Estimated by a model fitted to DFT

- cubic Co₂FeAl(100)/cubic ZnS(100): ML-r2SCAN+rVV10 (remark: this method failed a lab check: work of separation) ideal work of separation 2.29 J m⁻²
- hexagonal Lu(0001)/tetragonal HfSiS(001): ML-r2SCAN+rVV10 ideal work of separation 2.09 J m⁻²
- orthorhombic Pt₂Ge₃(001)/cubic Mo(110): ML-r2SCAN+rVV10 ideal work of separation 3.66 J m⁻²
- cubic LuN(100)/monoclinic TiS₃(10-1): ML-r2SCAN+rVV10 ideal work of separation 0.98 J m⁻²
- hexagonal CrSb(10-10)/cubic UO₃(100): ML-r2SCAN+rVV10 (remark: this method failed a lab check: work of separation) ideal work of separation 1.18 J m⁻²
- hexagonal Ti(0001)/cubic LaPd₃(111): ML-r2SCAN+rVV10 ideal work of separation 3.65 J m⁻²
- TaN(10-10) (P-6m2)/orthorhombic BaGeO₃(001): ML-r2SCAN+rVV10 (remark: this method failed a lab check: work of separation) ideal work of separation 0.88 J m⁻²
- hexagonal RhTe(10-10)/monoclinic LaTaO₄(100): ML-r2SCAN+rVV10 (remark: this method failed a lab check: work of separation) ideal work of separation 0.45 J m⁻²
- cubic LuIr₂(111)/orthorhombic TiGe₂(010): ML-r2SCAN+rVV10 ideal work of separation 3.87 J m⁻²
- tetragonal Hf₃Te₂(001)/cubic ScSe(100): ML-r2SCAN+rVV10 ideal work of separation 0.71 J m⁻²
- hexagonal BN(0001)/trigonal Mg₄Ta₂O₉(0001): ML-r2SCAN+rVV10 ideal work of separation 0.53 J m⁻²
- monoclinic HfS₃(001)/tetragonal InGaSb₂(100) [zincblende (110)]: ML-r2SCAN+rVV10 ideal work of separation 0.25 J m⁻²
- I41md NbAs(001) on I-42d SiO2(001): ML-r2SCAN+rVV10 (remark: this method failed a lab check: work of separation) ideal work of separation 3.12 J m⁻²
- cubic AlP(111)A/trigonal CaI₂(0001): ML-r2SCAN+rVV10 ideal work of separation 0.24 J m⁻²
- Pt₃Sn(111) on top of orthorhombic perovskite-structured CaSnO₃(001): ML-r2SCAN+rVV10 (remark: this method failed a lab check: a work of adhesion's change between two substrates) ideal work of separation 1.38 J m⁻²
- orthorhombic LaBO₃(100)/orthorhombic Cs₂Se₃(010): ML-r2SCAN+rVV10 ideal work of separation 0.41 J m⁻²
- Cmc21 Sr2Nb2O7(010) on R-3m Ba3V2O8(0001): ML-r2SCAN+rVV10 ideal work of separation 0.65 J m⁻²
- cubic ScS(100)/tetragonal Nb₅Te₄(110): ML-r2SCAN+rVV10 ideal work of separation 0.68 J m⁻²
- orthorhombic Nb₂B₃(111)/cubic Cu(100): ML-r2SCAN+rVV10 ideal work of separation 3.31 J m⁻²
- CuZn(110) on TiSi2(111) (C54 structure): ML-r2SCAN+rVV10 (remark: this method has passed no lab check, and failed one on pairs that react) ideal work of separation 2.32 J m⁻²
- Pnma Ca2Sn(001) on Pnma YFeO3(100): ML-r2SCAN+rVV10 ideal work of separation 2.04 J m⁻²
- orthorhombic InGaN₂(010) [wurtzite (10-10)]/orthorhombic Sr₂Sn(001): ML-r2SCAN+rVV10 ideal work of separation 1.8 J m⁻²
- hexagonal ZrTe(11-20)/rhombohedral Ca₂AsI(0001): ML-r2SCAN+rVV10 (remark: this method failed a lab check: work of separation) ideal work of separation 0.46 J m⁻²
- orthorhombic BeO₂H₂(011)/orthorhombic Ca₂Ge(001): ML-r2SCAN+rVV10 ideal work of separation 0.73 J m⁻²
- Ni(001) on TiSi2(010) (C54 structure): ML-r2SCAN+rVV10 (remark: this method has passed no lab check, and failed one on pairs that react) ideal work of separation 4.87 J m⁻²
- cubic LuIr₂(100)/cubic TiRe(110): ML-r2SCAN+rVV10 ideal work of separation 4.89 J m⁻²
- orthorhombic Nb₂B₃(010)/hexagonal Re(0001): ML-r2SCAN+rVV10 ideal work of separation 4.8 J m⁻²
- tetragonal YB₄(110)/tetragonal Sn(110): ML-r2SCAN+rVV10 ideal work of separation 2.46 J m⁻²
- monoclinic Ni₅Ge₃(100)/cubic BaF₂(110): ML-r2SCAN+rVV10 (remark: this method failed a lab check: work of separation) ideal work of separation 0.55 J m⁻²
- cubic PtSn₂(111)/orthorhombic HfTe₅(010): ML-r2SCAN+rVV10 ideal work of separation 0.34 J m⁻²
- cubic PrMg₂(100)/tetragonal FePt(001): ML-r2SCAN+rVV10 ideal work of separation 3.87 J m⁻²
- hexagonal Nd(0001)/orthorhombic ZrSi(111): ML-r2SCAN+rVV10 ideal work of separation 2.48 J m⁻²